ML estimates for materials that may not exist.

When SnHIN$_{4}$ (space group P1) is calculated with ML-HSE06, the high-frequency dielectric constant ε$_{∞}$ is 4.2.